Values estimated by a neural network for known or invented materials.

When Au(111)/fluorite-type ThO2(111) is calculated with ML-r²SCAN+rVV10 (remark: this method failed a lab check), the work of separation is 0.76 J/m². We ran ML-r²SCAN+rVV10 on Cd(0001) on Ti-ended Ti5Si3(0001) (Mn5Si3 structure) (remark: this method failed a lab check) and found that its work of separation is 2.14 J/m².